# Values estimated by a neural network for known or invented materials (not calculations)

Calculations on BTaO4 (P2/c) with ML-r²SCAN + SOC yield a CB spin-splitting coefficient α of 0.0000 eV Å.
Calculations on RbLiTiO3 (P21/m) with ML-r²SCAN + SOC yield a CB spin-splitting coefficient α of 0.0000 eV Å.